Hg₂MgTe₄Zn (space group I4̄, No. 82), La_{Hg} center, Δμ at the growth limit of lowest defect ΔHf | ML-r²SCAN+rVV10 with HSE06 band edges (remark: further charges may be stable) | defect formation energy at mid-gap: 1.44 eV